Estimates, from a fitted model

RT ML-estimated enthalpy of formation of Sm2Ge2O7: -2.9 eV/at.
RT ML-estimated enthalpy of formation of SnLi2F6: -2.9 eV/at.
RT ML-estimated enthalpy of formation of C2/m ScO2: -3.3 eV/at.
RT ML-estimated enthalpy of formation of InBa2: -0.38 eV/at.
RT ML-estimated enthalpy of formation of In4Si6P2O15: -2.4 eV/at.
RT ML-estimated enthalpy of formation of NbSbS4: -0.8 eV/at.
RT ML-estimated enthalpy of formation of RuMgF6: -2.4 eV/at.
RT ML-estimated enthalpy of formation of Y0.25Yb0.75Li2: -0.09 eV/at.